Properties predicted by machine learning for materials that may not exist:

Within ML-r²SCAN, Zn2HfGe (P4/mmm) is found to have a formation energy of -0.3 eV per atom.

Within ML-r²SCAN, Pt9BeSc2 (P6_3/mmc) is found to have a formation energy of -0.8 eV per atom.

Within ML-r²SCAN, Pt3Pd2GaZn2 (C2/m) is found to have a formation energy of -0.5 eV per atom.

Within ML-r²SCAN, Zn3Cu16Ge3Pt20 (I4/m) is found to have a formation energy of -0.3 eV per atom.